Surrogate-model predictions

formula; symmetry; system; functional; remark; result
monoclinic gallium oxide; -; Y incorporated on the Ga sublattice adjacent to an O vacancy defect; estimated HSE06; shallow levels aren't counted; (2+/0) thermodynamic transition level above the valence band edge 2.87 eV
diamond-cubic carbon; -; Fe hopping between interstitial positions, +2 charge state; ML-estimated r2SCAN; -; migration barrier 2.47 eV
4H-silicon carbide; -; Al incorporated on the C sublattice adjacent to Sn incorporated on the C sublattice; surrogate HSE06; -; complex binding energy for Al(C)′ + Sn(C)× → (Al(C)–Sn(C))′ (positive = bound) -0.02 eV
diamond-cubic Ge; Fd-3m; As on Ge's site next to interstitial Na; ML-estimated HSE06; -; complex binding energy for As(Ge)• + Na(i)• + 2 e⁻ → (As(Ge)–Na(i))× (positive = bound) 0.11 eV
cubic Sc2O3; Ia-3; N on O's site next to interstitial C; estimated HSE06; -; complex binding energy for N(O)′ + C(i)× → (N(O)–C(i))′ (positive = bound) 0.98 eV
hexagonal La2O3; P-3m1; F on O's site next to P on O's site; surrogate HSE06; -; complex binding energy for E_F = E_v + E_g/2 (positive = bound) 0.25 eV
wurtzite gallium nitride; -; As incorporated on the N sublattice adjacent to Ni incorporated on the Ga sublattice; ML-predicted HSE06; -; complex binding energy for p-type limit, E_F = E_v (positive = bound) 1.34 eV
zircon-type hafnium silicate; -; Te hopping between interstitial positions, +6 charge state; ML-HSE06; -; migration barrier 2.41 eV
rhombohedral lithium tantalate; -; Co hopping between interstitial positions, +1 charge state; ML-r2SCAN; -; migration barrier 1.39 eV
ZnSe; F-43m; Ta migration by the interstitial mechanism, zinc-blende, charge +2; ML-estimated r2SCAN; -; migration barrier 1.38 eV
2H-tungsten diselenide; -; Ga incorporated on the Se sublattice adjacent to an interstitial vanadium atom; ML-estimated HSE06; -; complex binding energy for Ga(Se)′ + vanadium(i)•• → (Ga(Se)–vanadium(i))• (positive = bound) 1.41 eV
alpha-tin monoxide; -; Al incorporated on the Sn sublattice adjacent to W incorporated on the Sn sublattice; ML-estimated HSE06; -; complex binding energy for Al(Sn)′ + W(Sn)•• → (Al(Sn)–W(Sn))• (positive = bound) 0.54 eV
rhombohedral yttrium oxyfluoride; -; diffusion of Y-site B via Y vacancies, -3 charge state; surrogate HSE06; -; migration barrier 2.54 eV
alpha-alumina; R-3c; Ta incorporated on the Al sublattice adjacent to an interstitial C atom; surrogate HSE06; shallow levels aren't counted; (3+/2+) thermodynamic transition level below the conduction band edge 5.76 eV
rhombohedral lanthanum aluminate; R-3c; C incorporated on the O sublattice adjacent to Ca incorporated on the La sublattice; ML-estimated HSE06; -; complex binding energy for C(O)′ + Ca(La)′ → (C(O)–Ca(La))′′ (positive = bound) -0.18 eV
HfO2; Pca21; K on Hf's site next to Sr on Hf's site; ML-estimated HSE06; shallow levels aren't counted; (-/3-) thermodynamic transition level above the valence band edge 1.62 eV